I4/mcm W5Si3(110) on P42/mnm TaO2(100)
functional: ML-r2SCAN+rVV10
shortest film–substrate distance: 1.9 angstrom

TiO<sub>2</sub>(100) [P4<sub>2</sub>/mnm] on top of Sb<sub>2</sub>S<sub>3</sub>(101) [Pnma]
functional: ML-r2SCAN+rVV10
shortest film–substrate distance: 2.5 angstrom

AlGa3N4(010) [wurtzite (11-20)]/RbLaS2(10-14) junction
functional: ML-r2SCAN+rVV10
shortest film–substrate distance: 2.3 angstrom

Cu<sub>2</sub>O(110) [Pn-3m] on top of BeS(110) [F-43m]
functional: ML-r2SCAN+rVV10
shortest film–substrate distance: 1.6 angstrom

FePt(100) [P4/mmm] on top of Sb<sub>2</sub>Te<sub>2</sub>Se(0001) [R-3m]
functional: ML-r2SCAN+rVV10
shortest film–substrate distance: 2.7 angstrom

BiTi<sub>8</sub>O<sub>7</sub>(010) [Cmmm] on top of Pd<sub>3</sub>P<sub>2</sub>S<sub>8</sub>(0001) [P-3m1]
functional: ML-r2SCAN+rVV10
shortest film–substrate distance: 2.5 angstrom

P3m1 CuScS2(11-20) on P63mc PbI2(0001) [4H polytype]
functional: ML-r2SCAN+rVV10
shortest film–substrate distance: 3.2 angstrom

CaTe(100) [Fm-3m] on top of Li<sub>2</sub>S(111) [Fm-3m]
functional: ML-r2SCAN+rVV10
shortest film–substrate distance: 2.8 angstrom

P3121 GaAsO4(0001) on R-3m MgCN2(01-12)
functional: ML-r2SCAN+rVV10
shortest film–substrate distance: 1.9 angstrom

MgI<sub>2</sub>(01-11) [P-3m1] on top of SrTiO<sub>3</sub>(100) [Pm-3m]
functional: ML-r2SCAN+rVV10
shortest film–substrate distance: 2.1 angstrom

CaSnO<sub>3</sub>(0001) [R-3] on top of MgSb<sub>2</sub>O<sub>6</sub>(001) [P4<sub>2</sub>/mnm]
functional: ML-r2SCAN+rVV10
shortest film–substrate distance: 2.0 angstrom

Fm-3m Xe(100) on Pa-3 MgSe2(110)
functional: ML-r2SCAN+rVV10
shortest film–substrate distance: 3.5 angstrom

Pnnm CrB4(101) on I41/a CaZnF4(001)
functional: ML-r2SCAN+rVV10
shortest film–substrate distance: 1.5 angstrom

NbC(100) [Fm-3m] on top of BaZrO<sub>3</sub>(100) [Pm-3m]
functional: ML-r2SCAN+rVV10
shortest film–substrate distance: 2.2 angstrom

Bi<sub>2</sub>Al<sub>4</sub>O<sub>9</sub>(100) [Pbam] on top of InN(10-10) [P6<sub>3</sub>mc]
functional: ML-r2SCAN+rVV10
shortest film–substrate distance: 2.1 angstrom

PaN(100) [Fm-3m] on top of SrZrO<sub>3</sub>(001) [Pnma]
functional: ML-r2SCAN+rVV10
shortest film–substrate distance: 2.2 angstrom

R-3m Bi(01-12) on I4/mmm Ca4P2O(001)
functional: ML-r2SCAN+rVV10
shortest film–substrate distance: 2.9 angstrom

Fm-3m LaSb(100) on R-3m PtCoO2(0001)
functional: ML-r2SCAN+rVV10
shortest film–substrate distance: 2.6 angstrom

HfO<sub>2</sub>(001) [P4<sub>2</sub>/nmc] on top of Ca<sub>3</sub>WO<sub>6</sub>(10-1) [P2<sub>1</sub>/c]
functional: ML-r2SCAN+rVV10
shortest film–substrate distance: 2.0 angstrom

Si<sub>2</sub>N<sub>2</sub>O(110) [Cmc2<sub>1</sub>] on top of Ge<sub>3</sub>N<sub>4</sub>(10-10) [P31c], fit 2
functional: ML-r2SCAN+rVV10
shortest film–substrate distance: 1.7 angstrom

HfSe<sub>3</sub>(001) [P2<sub>1</sub>/m] on top of TiGe<sub>2</sub>(010) [Fddd]
functional: ML-r2SCAN+rVV10
shortest film–substrate distance: 2.6 angstrom

R3m Sb2TeSe2(0001) on Fd-3m Ge(111), fit 2
functional: ML-r2SCAN+rVV10
shortest film–substrate distance: 2.8 angstrom

P4/mmm TiAl(110) on Fd-3m ZrW2(111)
functional: ML-r2SCAN+rVV10
shortest film–substrate distance: 2.6 angstrom

LaYO<sub>3</sub>(100) [Pnma] on top of BaO(100) [Fm-3m], fit 2
functional: ML-r2SCAN+rVV10
shortest film–substrate distance: 2.4 angstrom